According to ML-r2SCAN+D4, Mn9Ga8S20 (P3m1) has a predicted band gap of 0.4 eV.
At the ML-HSE06 with spin–orbit coupling level, the ZnS<sub>1−x</sub>Se<sub>x</sub> (x = 0.875)/In<sub>x</sub>Ga<sub>1−x</sub>P (x = 0.4375) heterojunction, strained to GaAs (001) (remark: this method failed a lab check) shows a hole barrier from the first layer into the second of -0.4 eV.
According to ML-r2SCAN meta-GGA, Fe<sub>3</sub>NiGe<sub>6</sub> (201) (P-4c2) has a work function of 4.6 eV.
At the ML-r2SCAN+rVV10 level, Cu3Au(111) on SiC(10−10) (4H structure) (remark: this method failed a lab check) shows a work of separation of 2.7 J/m².